Q: What does ML-r2SCAN+rVV10, averaged at 300 K give for Ga3AgTe5 in P213?
A: The direction-averaged hole mass is 0.9 m_e.

Task: estimate the ML-r2SCAN+rVV10 result for AuAgCs3Br7Cl in C2/c.
Answer: effective mass of holes 1.4 m_e

Task: estimate the ML-r2SCAN+rVV10 result for U3SrCs2As8 in P312.
Answer: effective mass of holes 2.3 m_e

Q: What does ML-r2SCAN+rVV10 give for RaRb6I8 in Fm-3m?
A: The effective mass of holes is 5 m_e.